Properties predicted by machine learning for materials that may not exist (not simulated directly).

With ML-r2SCAN with HSE06 band edges, we obtain for a V_O center in strontium zirconium oxide (Sr6ZrO8) in Fm-3m (under the most favorable growth conditions for the defect) (remark: further charges may be stable) a defect formation enthalpy with the Fermi energy at midgap of -0.76 eV.
Calculations on a scandium(0001)/thorium dioxide (110) stack with ML-r2SCAN+rVV10 with HSE06 band edges yield an electron injection barrier of 1.47 eV.
Calculations on Pm-3m HfRu(100) on P-3c1 Mg4Nb2O9(0001) with ML-r2SCAN+rVV10 with HSE06 band edges (remark: this method failed a lab check) yield an electron injection barrier of 0.56 eV.
With ML-r2SCAN meta-GGA, we obtain for a Ti3AsN(010) slab in Cmcm a surface formation energy of 1.97 J m⁻².
With ML-r2SCAN meta-GGA, we obtain for P(AsO3)(O2) in Cc a rigidity modulus of 67 GPa.
With ML-r2SCAN meta-GGA, we obtain for the ZrW2–zinc selenide (001) interface a specific interfacial energy of 0.43 J m⁻².
Calculations on Mn3TiRb3I3Br9 in P4_3 with ML-r2SCAN+U+rVV10 (remark: without LO-TO splitting) yield a maximum zone-center phonon frequency (no LO-TO splitting) of 245 cm⁻¹.
With ML-r2SCAN meta-GGA, we obtain for amorphous Si75Sc14Y11 oxide (remark: a learned potential made the glass) an energy of formation of -3.09 eV atom⁻¹.